Machine-learning estimates for real and hypothetical materials:

Calculations on trigonal ThAgRbCl6 in P-31c, No. 163 with ML-r²SCAN+rVV10 yield a bulk elastic modulus of 17.6 GPa.